These calculated values have been blurred a little, so none is exact.

For Bi in place of Ge or Si at the interface of Si0.5Ge0.5 on Si(111) (0.65×10¹⁴ per cm²) (remark: the alloy is an ordered stand-in), the approximate r2SCAN meta-GGA interface segregation energy with respect to a bulk-like site in Si$_{0.5}$Ge$_{0.5}$ is about -0.12 eV.
With approximate HSE06 hybrid DFT, the metastable E$_{CBM}$ - E(+3/+2) for a substitutional Fe impurity at the Ga site adjacent to a substitutional N impurity at the O site in monoclinic gallium(III) oxide (remark: Fe_Ga–N_O(+2) has rearranged away from the named sites; the host may rearrange around Fe_Ga–N_O(+2)) is about 3.3 eV.
For a system consisting of the TaSb$_2$(001)/SrAs(10$\bar{1}$0) interface (remark: this method failed a lab check: a barrier's change between two metals on one substrate), the approximate r²SCAN+rVV10 with HSE06 band edges Schottky barrier Φ$_p$ is about 0.6 eV.
The approximate r²SCAN+rVV10 with HSE06 band edges result for the ΔE$_v$ (bottom layer relative to the top layer) of BiClTe on MgPSe3 (remark: this method failed a lab check: barrier for holes) is -0.42 eV.
At the approximate HSE06 hybrid DFT level, the E(+1/0) - E$_{VBM}$ for a substitutional Cu impurity at the Zn site adjacent to a H interstitial defect in zinc oxide is about 2.23 eV.
Q: What is the approximate r2SCAN meta-GGA E(+1/-1) - E$_{VBM}$ for a substitutional Mg impurity at the Ti site adjacent to a substitutional Nb impurity at the Ti site in tetragonal STO (I4/mcm) (remark: sensitive to the host's soft mode; the perfect host can distort, which the reference lacks; the host may rearrange around Mg_Ti–Nb_Ti(+1))? A: -0.5 eV.
For a system consisting of an interstitial O atom at the Si$_{0.5}$Ge$_{0.5}$-on-Si(001) interface (1.69×10¹⁴ per cm²) (remark: the alloy is an ordered stand-in), the approximate r2SCAN meta-GGA interface segregation energy with respect to a bulk-like site in Si$_{0.5}$Ge$_{0.5}$ is 0.16 eV.
With approximate r²SCAN with HSE06 band edges, the Schottky barrier Φ$_p$ for Nb$_2$AlC deposited on 4H-SiC(000$\bar{1}$) (remark: this method failed its lab check) is about 2.78 eV.
Note that the approximate HSE06 hybrid DFT migration barrier in all three dimensions for diffusion of interstitial Ar in indium(III) oxide (Ia$\bar{3}$, bixbyite, q = 0) is about 2.66 eV.
Estimated highest transition-state energy among solute hops for diffusion of the Hf$_{\mathrm{Al}}$-v$_{\mathrm{Al}}$ complex in aluminum oxide (C2/m, θ-phase, q = -2) (approximate HSE06 hybrid DFT): about 1.78 eV.
The table lists the approximate r²SCAN (Ansatz, on a learned potential's structure, mesh ang: 32) segregation energy per defect for the Ru(11$\bar{2}$2) GB with O_i at site 1 as about -0.03 eV.
Applied to a substitutional In impurity at the Hf site adjacent to a substitutional N impurity at the O site in m-hafnia, approximate r2SCAN meta-GGA gives the E(d = 4.6 Å) − E(nearest pair) for q = -2 (lowest found) as about 0.0 eV.
